Surrogate-model predictions for real and hypothetical materials:

With ML-DFT (r2SCAN), we obtain for Mg₉Ti₇Al₉GaNi₇ [Cmcm] an ωp of 1.88 eV. With ML-DFT (r2SCAN), we obtain for Ni₇GeB₂ [I4/mmm] an ωp of 3.60 eV.